A fitted model's guesses for real and hypothetical materials

With ML-r²SCAN+rVV10, we obtain for a Cd (0001) contact to ZrS2 monolayer a work of adhesion W_adh for rigid separation of 0.59 J m⁻². Calculations on a Ni (111) contact to HfSe2 monolayer with ML-r²SCAN+rVV10 yield a work of adhesion W_adh for rigid separation of 1.13 J m⁻².